Properties predicted by machine learning (not calculations):

CoNi₂AuN (cobalt nickel gold nitride) (space group P4/mmm, tetragonal) | ML-DFT (r2SCAN) | intensity reflection coefficient at 450 nm: 40.5 %
SrMnCrCo₂N₄ (space group I-42d, tetragonal) | ML-DFT (r2SCAN) | imaginary part of the dielectric constant due to interband transitions at 1 eV: 18.4
Ni₃CuC (nickel copper carbide) (space group C222₁, orthorhombic) | ML-DFT (r2SCAN) | intensity reflection coefficient at 633 nm: 54.5 %
Ca₇CrP₃F₇ (space group P2/m, monoclinic) | ML-DFT (r2SCAN) | Debye characteristic temperature: 449 K
Fe3Co3Si2 (space group Pmmm) | ML-DFT (r2SCAN) | best-axis ρλ: 14.9 ×10⁻¹⁶ Ω m²
La₃Cu₂Rh₂Si₄ (lanthanum copper rhodium silicide) (space group Immm, orthorhombic) | ML-DFT (r2SCAN) | intensity reflection coefficient at 450 nm: 42.7 %
La₂NTeF (space group C2/m, monoclinic) | ML-DFT (r2SCAN) | phonon free energy at 50 K: 35.8 meV per atom
Bi₂CdPdO₆ (bismuth cadmium palladium oxide) (space group P2₁/c, monoclinic) | ML-DFT (r2SCAN) | mean longitudinal optical phonon energy: 37.8 meV
Ti-Ir-Al compound TiIrAl₁₄ (space group P4/mmm, tetragonal) | ML-DFT (r2SCAN) | DOS at the Fermi level: 0.400 per eV per atom
BaZnPF (space group P4/nmm, tetragonal), T = 300 K | ML-DFT (r2SCAN) | phonon thermal diffusivity: 2.66 mm²/s
InGa2Se3S (space group Cc) | ML-r2SCAN shifted to the HSE06 gap | zero-frequency electronic refractive index: 2.58
SrLa3ZnFeO8 (space group P-6) | ML-r2SCAN+U | d ln μ/d ln V of the magnetic moment μ: 0.08